Estimated by a model fitted to DFT

## film of tetragonal FeNi(101) on inverse perovskite Ti3InN(111)
estimated r2SCAN+rVV10 results
ideal work of separation: 4 J m-2